ML-r2SCAN predicts that orthorhombic InTiWN2 in Cmcm has a Poisson's ratio ν of 0.280.

ML-r2SCAN+rVV10 shifted to the HSE06 gap gives ZrCl4 in P2/c a n(0) of 1.89.

ML-r2SCAN+rVV10 gives orthorhombic LaSbO3 in Pnma an E of 99 GPa.

ML-r2SCAN predicts that orthorhombic Ba2Cu3Te in Imm2 has a cohesive energy Ec including the spin-orbit interaction of 3.45 eV atom⁻¹.